Surrogate-model predictions

| Compound | Method | Remark | Work of separation [J/m²] |
|---|---|---|---|
| BaH2(001) [Pnma]/Tl2PtCl6(111) [Fm-3m] interface | surrogate r2SCAN+rVV10 | - | 0.58 |
| FePd(101) [P4/mmm]/Mo5Si3(101) [I4/mcm] interface | surrogate r2SCAN+rVV10 | - | 3.9 |
| Mo(100) [Im-3m]/RuAs2(101) [Pnnm] interface | surrogate r2SCAN+rVV10 | this method failed a lab check: work of separation | 4.2 |
| YSi2(001) [I41/amd]/Ba2Nb5O9(001) [P4/mmm] interface | surrogate r2SCAN+rVV10 | - | 1.25 |